Surrogate-model predictions

compound; method; remark; work of separation [J/m²]
TiSi2(001) (Cmcm)/hexagonal Mg(10-10); surrogate r2SCAN+rVV10; -; 1.69
Fm-3m Al(111) on R-3c InF3(10-14); surrogate r2SCAN+rVV10; this method failed a lab check: work of separation; 1.58
hexagonal AuSn(10-11)/413 MAX phase AlTi4N3(0001); surrogate r2SCAN+rVV10; -; 3.39
CuAu-type NbIr(100)/orthorhombic Ta3S2(010); surrogate r2SCAN+rVV10; -; 2.46
Fd-3m LaPt2(111) on P63/mmc Zn(0001); surrogate r2SCAN+rVV10; -; 2.24
H-phase Ti2AlN(0001)/tetragonal Sn(100); surrogate r2SCAN+rVV10; -; 3.3
MgCu2-type YNi2(111)/hexagonal LaCu2(0001); surrogate r2SCAN+rVV10; -; 2.94
face-centered cubic Pt(100)/cubic Nb3Ge(110); surrogate r2SCAN+rVV10; -; 6.09
tetragonal CuGaS2(110)/anosovite-type Ta3N5(001); surrogate r2SCAN+rVV10; -; 1.47
rhombohedral Bi(0001)/B3 AlSb(111)B; surrogate r2SCAN+rVV10; this method failed a lab check: work of separation; 0.43
Cr(110) on top of pseudobrookite-structured Ta3N5(110); surrogate r2SCAN+rVV10; this method failed its lab check; 2.67
cubic LaCd(100)/orthorhombic LaLuO3(100); surrogate r2SCAN+rVV10; this method failed a lab check: work of separation; 1.47
Im-3m Li(111) on P63/mmc Mo2GaC(0001); surrogate r2SCAN+rVV10; -; 2.57
Mn5Si3-type Y5Si3(10-10)/hexagonal MoTe2(0001); surrogate r2SCAN+rVV10; this method failed a lab check: work of separation; 1.23
face-centered cubic Rh(111)/cubic CoSi(111); surrogate r2SCAN+rVV10; -; 4.4
La(111) on top of rutile-structured RuO2(110); surrogate r2SCAN+rVV10; this method has passed no lab check, and failed one on pairs that react; 4.7